In0.5625Ga0.4375As/In0.5Al0.5As on In0.75Al0.25As(001) was studied in ML-HSE06 + spin-orbit coupling (remark: this method failed a lab check), where its ΔEc (In0.5Al0.5As relative to In0.5625Ga0.4375As) equals 0.55 eV.

C4H8BLiO4 [I-4] was studied in ML-HSE06 hybrid DFT, where its electronic dielectric constant equals 2.21.

Within ML-r2SCAN+rVV10, Ni2Ge(001) [Pnma] deposited on VP(10-10) [P6_3/mmc] (remark: this method failed a lab check) is found to have a work of separation of 3.00 J/m^2.

FeC2AtO6 [C2/c] was studied in ML-r2SCAN meta-GGA, where its predicted energy band gap equals 0.88 eV.